Estimates for ideal, clean interfaces

| Compound | Theory | Remark | Work of interfacial separation [J m-2] |
|---|---|---|---|
| YGe (001)/AgCd2GaS4 (010) junction | ML-predicted r2SCAN+rVV10 | this method failed a lab check: work of separation | 1.2 |
| ThN (111)/Be (0001) junction | ML-predicted r2SCAN+rVV10 | - | 3.2 |